Machine-learning estimates, not calculations

Task: estimate the surrogate r2SCAN+rVV10 result for a NdCd(110)/ZrGe(001) stack.
Answer: work of separation per unit area 2.05 J/m^2

Task: estimate the surrogate r2SCAN+rVV10 result for a SiO2(101) (P4_12_12)/InOF(100) stack.
Answer: work of separation per unit area 2.49 J/m^2